Estimates, from a fitted model

ML-estimated band-gap energy [eV]:
As<sub>2</sub>PbS<sub>6</sub>: 1.85
AlBiO<sub>4</sub>Sn: 2.64
Ag<sub>4</sub>AsGe<sub>3</sub>Rb<sub>3</sub>Se<sub>11</sub>: 1.76
Rb<sub>1.6</sub>Cs<sub>0.4</sub>TeF<sub>6</sub> (Fm-3m, cubic): 5.08
AgBr0.95O0.05: 2.50
BN0.98S0.02: 5.77
CuInSTe: 1.17
AsBa: 0.71
PdS<sub>0.5</sub>Se<sub>1.5</sub>: 0.62
N<sub>0.94</sub>As<sub>0.06</sub>: 5.54
Sr<sub>2</sub>TlCuS<sub>0.786</sub>O<sub>4.454</sub>: 1.96
RbSc0.95Bi0.05S2: 2.82
Sm2S6Se: 1.82
AgBr<sub>2</sub>IRb<sub>2</sub>: 3.35
Mo<sub>0.9</sub>W<sub>0.1</sub>SeBr<sub>4</sub>: 1.58
Sn<sub>0.96</sub>Zr<sub>0.04</sub>O<sub>2</sub> (P4<sub>2</sub>/mnm, tetragonal): 3.91
SiP<sub>0.96</sub>Ta<sub>0.04</sub>N<sub>3</sub>: 4.62
SrAg2S2: 2.10
As<sub>4</sub>GeK<sub>4</sub>Se<sub>12</sub>: 1.66
Sb0.2Zn3As1.8: 0.81
BaMgBiF0.9H0.1: 0.78
CaKP: 1.69
Ca<sub>2</sub>O<sub>2</sub>SiTe<sub>2</sub>: 2.42
BaNa<sub>4</sub>Se<sub>3</sub>: 3.02